Estimates for ideal, clean interfaces

## Cr2AlC(10-10) (P6_3/mmc) on top of NdS(100) (Fm-3m)
surrogate r2SCAN+rVV10 results
work of interfacial separation: 1.2 J m-2

## Fm-3m Pd(111) on P6322 Ni3N(0001)
surrogate r2SCAN+rVV10 results
work of interfacial separation: 4.4 J m-2

## Im-3m K(110) on Fm-3m Al(110)
surrogate r2SCAN+rVV10 results
work of interfacial separation: 0.8 J m-2

## TbTe(100) (Fm-3m) on top of V3Sn(100) (Pm-3n)
surrogate r2SCAN+rVV10 results
work of interfacial separation: 1.6 J m-2

## P-62m NaO(10-10) on F-43m CdSe(110)
surrogate r2SCAN+rVV10 results
work of interfacial separation: 1.1 J m-2

## Ta(110) on SiO2(001) (α-cristobalite structure)
surrogate r2SCAN+rVV10 results
remark: this method failed a lab check: a work of adhesion's change between two substrates
work of separation (WoS): 3 J m-2

## BaAg5(0001) (P6/mmm) on top of Mo3Al2C(100) (P4_132)
surrogate r2SCAN+rVV10 results
work of interfacial separation: 2.4 J m-2

## Pm-3m TmIn3(110) on Fm-3m Mg2Si(110)
surrogate r2SCAN+rVV10 results
remark: this method failed a lab check: work of separation
work of interfacial separation: 1.7 J m-2

## SmRh(110) (Pm-3m) on top of Cu2O(110) (Pn-3m)
surrogate r2SCAN+rVV10 results
remark: this method failed a lab check: work of separation
work of interfacial separation: 2.8 J m-2

## P63/mmc Nb2GaC(10-10) on Fm-3m PbTe(100)
surrogate r2SCAN+rVV10 results
remark: this method failed a lab check: work of separation
work of interfacial separation: 0.9 J m-2

## TiTe2(0001) (P-3m1) on top of YPd3(111) (Pm-3m)
surrogate r2SCAN+rVV10 results
work of interfacial separation: 1.5 J m-2

## LaPd3(111) (Pm-3m) on top of NdSe(100) (Fm-3m)
surrogate r2SCAN+rVV10 results
work of interfacial separation: 1.7 J m-2